I4/mmm Rb2HgO2(101) on F-43m GaSb(111)A
functional: ML-r2SCAN+rVV10 with HSE06 band edges
valence band discontinuity ΔE_v (positive if higher in Rb2HgO2): -2.57 eV

Pnma scandium aluminate (100)/F-43m zinc selenide (110) stack
functional: ML-r2SCAN+rVV10 with HSE06 band edges
valence band discontinuity ΔE_v (positive if higher in ScAlO3): -2.55 eV

P-43m Cu3TaSe4(110) on P42/mnm GeO2(100)
functional: ML-r2SCAN+rVV10 with HSE06 band edges
valence band discontinuity ΔE_v (positive if higher in Cu3TaSe4): 3.38 eV

Pbcm TlF(001) on Cmc21 Sr2Nb2O7(010)
functional: ML-r2SCAN+rVV10 with HSE06 band edges
valence band discontinuity ΔE_v (positive if higher in TlF): 1.15 eV

Fd-3m gadolinium stannate (110)/R-3m AgScO2(0001) stack
functional: ML-r2SCAN+rVV10 with HSE06 band edges
remark: 4f levels left out
valence band discontinuity ΔE_v (positive if higher in Gd2Sn2O7): -1.70 eV

F-43m GaAs(100) on I41/amd Mg2NF(001)
functional: ML-r2SCAN+rVV10 with HSE06 band edges
valence band discontinuity ΔE_v (positive if higher in GaAs): 1.85 eV

Fd-3m magnesium aluminate (110)/Pnma germanium monosulfide (100) stack
functional: ML-r2SCAN+rVV10 with HSE06 band edges
valence band discontinuity ΔE_v (positive if higher in MgAl2O4): -3.26 eV

Fm-3m strontium telluride (100)/F-43m zinc telluride (110) stack
functional: ML-r2SCAN+rVV10 with HSE06 band edges
valence band discontinuity ΔE_v (positive if higher in SrTe): -0.07 eV

F-43m boron phosphide (110)/P-4m2 AlGaAs2(100) [zincblende (110)] stack
functional: ML-r2SCAN+rVV10 with HSE06 band edges
valence band discontinuity ΔE_v (positive if higher in BP): 0.18 eV

F-43m boron phosphide (110)/C2/m SrBi2O4(100) stack
functional: ML-r2SCAN+rVV10 with HSE06 band edges
valence band discontinuity ΔE_v (positive if higher in BP): 0.89 eV

Fm-3m sodium chloride (100)/Immm CsS(011) stack
functional: ML-r2SCAN+rVV10 with HSE06 band edges
valence band discontinuity ΔE_v (positive if higher in NaCl): -3.63 eV

P-3m1 barium magnesium niobate (10-12)/I-42d magnesium silicon arsenide (101) stack
functional: ML-r2SCAN+rVV10 with HSE06 band edges
valence band discontinuity ΔE_v (positive if higher in Ba3MgNb2O9): -3.10 eV